Li1 Sn2 Te4 Y1 (No. 10) | ML-r2SCAN + spin-orbit coupling | valence-band spin splitting Δ_v: 0.00 meV
Ge3 Sr1 Te4 (No. 65) | ML-r2SCAN + spin-orbit coupling | valence-band spin splitting Δ_v: 0.00 meV
Rb1 Si1 (No. 218) | ML-r2SCAN + spin-orbit coupling | valence-band spin splitting Δ_v: 0.00 meV
Ag1 Al1 Mo2 O8 (No. 15) | ML-r2SCAN + spin-orbit coupling | valence-band spin splitting Δ_v: 0.00 meV
Cd6 Ge1 Na6 S17 Sr7 (No. 12) | ML-r2SCAN + spin-orbit coupling | valence-band spin splitting Δ_v: 0.00 meV
Ca2 Cd1 I6 (No. 162) | ML-r2SCAN + spin-orbit coupling | valence-band spin splitting Δ_v: 0.00 meV
Si15H16O2S (P1) | ML-r2SCAN + spin-orbit coupling | valence-band spin splitting Δ_v: 0.03 meV
La1 Li3 Se6 Sm2 (No. 12) | ML-r2SCAN + spin-orbit coupling | valence-band spin splitting Δ_v: 0.00 meV
K3 S3 Sb1 Se1 (No. 14) | ML-r2SCAN + spin-orbit coupling | valence-band spin splitting Δ_v: 0.00 meV
Al1 Ca1 Po1 (No. 166) | ML-r2SCAN + spin-orbit coupling | valence-band spin splitting Δ_v: 0.00 meV
Cu1 O4 Zn1 Zr1 (No. 2) | ML-r2SCAN + spin-orbit coupling | valence-band spin splitting Δ_v: 0.00 meV
Cs3 F6 Ge1 O3 P1 (No. 42) | ML-r2SCAN + spin-orbit coupling | valence-band spin splitting Δ_v: 0.06 meV
Cu1 H6 N3 O8 (No. 14) | ML-r2SCAN + spin-orbit coupling | valence-band spin splitting Δ_v: 0.00 meV
Hg16H25C12I2N5 (No. 2) | ML-r2SCAN + spin-orbit coupling | valence-band spin splitting Δ_v: 0.00 meV
Ca2PuO4 (Pbam) | ML-r2SCAN + spin-orbit coupling | valence-band spin splitting Δ_v: 0.00 meV
Cl3 F1 Gd4 O4 (No. 99) | ML-r2SCAN + spin-orbit coupling | valence-band spin splitting Δ_v: 0.32 meV
Ag1 F6 Sb1 (No. 166) | ML-r2SCAN + spin-orbit coupling | valence-band spin splitting Δ_v: 0.00 meV
Rb3MnH5 (I4/mcm) | ML-r2SCAN + spin-orbit coupling | valence-band spin splitting Δ_v: 0.00 meV
Pt1 S3 Te1 (No. 2) | ML-r2SCAN + spin-orbit coupling | valence-band spin splitting Δ_v: 0.00 meV
SrPbPt2O6 (P21/m) | ML-r2SCAN + spin-orbit coupling | valence-band spin splitting Δ_v: 0.00 meV
YGa(BO3)2 (C2) | ML-r2SCAN + spin-orbit coupling | valence-band spin splitting Δ_v: 0.75 meV
Pb1 S3 Se1 Si1 Sr2 (No. 71) | ML-r2SCAN + spin-orbit coupling | valence-band spin splitting Δ_v: 0.00 meV
Rb2Sr3Cu2Sb2S10 (C2/m) | ML-r2SCAN + spin-orbit coupling | valence-band spin splitting Δ_v: 0.00 meV
F5 Ga1 Mg1 (No. 71) | ML-r2SCAN + spin-orbit coupling | valence-band spin splitting Δ_v: 0.00 meV